Machine-learning estimates, not calculations

We ran ML-r2SCAN+rVV10 on Cmcm TaB(111) on I4/mmm TiAl3(101) and found that its work of separation per unit area is 4.1 J m⁻².
We ran ML-r2SCAN+rVV10 on the hexagonal Ru2B3(10-10)/inverse perovskite Ti3AlN(110) interface and found that its work of separation per unit area is 5.6 J m⁻².
We ran ML-r2SCAN+rVV10 on the tetragonal CuAl2(211)/orthorhombic Pd2B(010) interface and found that its work of separation per unit area is 3 J m⁻².
When the rhombohedral AlF3(10-14)/cubic BeS(110) interface is calculated with ML-r2SCAN+rVV10, the work of separation per unit area is 1.1 J m⁻².
When the hexagonal Zr5Si3(10-10)/orthorhombic Bi2GeO5(110) interface is calculated with ML-r2SCAN+rVV10 (remark: this method failed a lab check: work of separation), the work of separation per unit area is 3.5 J m⁻².
When P4/mmm FePt(001) on P42/mnm MoO2(100) is calculated with ML-r2SCAN+rVV10, the work of separation per unit area is 2.5 J m⁻².
We ran ML-r2SCAN+rVV10 on the cubic SrS(100)/cubic HfO2(111) interface and found that its work of separation per unit area is 0.6 J m⁻².
We ran ML-r2SCAN+rVV10 on the tetragonal CrO2(101)/hexagonal AlB2(0001) interface and found that its work of separation per unit area is 3.5 J m⁻².
When the hexagonal BaAg5(0001)/hexagonal Pt2Si3(0001) interface is calculated with ML-r2SCAN+rVV10, the work of separation per unit area is 1.9 J m⁻².
We ran ML-r2SCAN+rVV10 on Pmc21 AlGaN2(010) [wurtzite (10-10)] on P42/mmc PtS(112) and found that its work of separation per unit area is 1.7 J m⁻².
When I41/amd WB(001) on I-42d CuBS2(103) is calculated with ML-r2SCAN+rVV10 (remark: this method failed a lab check: work of separation), the work of separation per unit area is 1.4 J m⁻².
When the zinc-blende BN(110)/orthorhombic Cu3AsS4(010) interface is calculated with ML-r2SCAN+rVV10, the work of separation per unit area is 0.4 J m⁻².
We ran ML-r2SCAN+rVV10 on P63/mmc Co(0001) on F-43m CdSe(111)A (remark: this method failed a lab check: work of separation) and found that its work of separation per unit area is 1.5 J m⁻².
We ran ML-r2SCAN+rVV10 on the orthorhombic HfSi(210)/cubic PdCu3(100) interface and found that its work of separation per unit area is 3.5 J m⁻².
When the cubic RbF(100)/cubic VFeSb(110) interface is calculated with ML-r2SCAN+rVV10, the work of separation per unit area is 0.6 J m⁻².
We ran ML-r2SCAN+rVV10 on CuPd(110) on NbO(110) (niobium monoxide structure) (remark: this method has passed no lab check, and failed one on pairs that react) and found that its interface separation energy is 3.1 J m⁻².
We ran ML-r2SCAN+rVV10 on the cubic YB12(111)/B35 CoSn(20-21) interface and found that its work of separation per unit area is 3.4 J m⁻².
When the orthorhombic BaMgF4(010)/β-ThCl4(101) interface is calculated with ML-r2SCAN+rVV10, the work of separation per unit area is 0.4 J m⁻².
When the orthorhombic perovskite BaTiO3(100)/hexagonal InGaO3(0001) interface is calculated with ML-r2SCAN+rVV10, the work of separation per unit area is 1.2 J m⁻².
We ran ML-r2SCAN+rVV10 on the GdFeO3-type SrRuO3(010)/PbFCl-type LaSF(101) interface (remark: this method failed a lab check: work of separation) and found that its work of separation per unit area is 1.5 J m⁻².
When Cmcm CrB(010) on R-3m ScAlCO(10-11) is calculated with ML-r2SCAN+rVV10 (remark: this method failed a lab check: work of separation), the work of separation per unit area is 2.8 J m⁻².
When the orthorhombic FeAl6(100)/cubic ZrO2(110) interface is calculated with ML-r2SCAN+rVV10 (remark: this method failed a lab check: work of separation), the work of separation per unit area is 2 J m⁻².
We ran ML-r2SCAN+rVV10 on the cuprite Cu2O(110)/trigonal HfS2(0001) interface and found that its work of separation per unit area is 0.9 J m⁻².
We ran ML-r2SCAN+rVV10 on the rhombohedral Bi4Se3(0001)/rhombohedral La4Ti3O12(0001) interface (remark: this method failed a lab check: work of separation) and found that its work of separation per unit area is 0.4 J m⁻².